Values estimated by a neural network for possibly hypothetical materials (not simulated directly):

R-3m YOF(0001) on P63/mmc MoTe2(0001) by ML-r2SCAN+rVV10 with HSE06 band edges -> valence band lineup (YOF measured from MoTe$_{2}$) -2.39 eV
Sm$_{3}$GaO$_{6}$ (samarium gallium oxide) (space group Cmc2$_{1}$), (110) surface by ML-DFT (r2SCAN) (remark: 4f levels left out) -> ionization potential 5.35 eV
BiScCl$_{6}$ (bismuth scandium chloride) (space group C2) by ML-r2SCAN+rVV10 (remark: without LO-TO splitting) -> top zone-centre optical mode 332 cm^-1
Hf3Rh5 on CdZnTe2(110) by ML-DFT (r2SCAN) -> interfacial energy γ 0.90 J/m²